Surrogate-model predictions

Imm2 Cu2SnTe3(010) on F-43m ScPdSb(100) by estimated r²SCAN+rVV10 (remark: this method failed a lab check: work of separation) => interface separation energy 1.06 J/m2
cubic MgAg(110) deposited on fluorite-type NiSi2(110) by estimated r²SCAN+rVV10 => interface separation energy 1.87 J/m2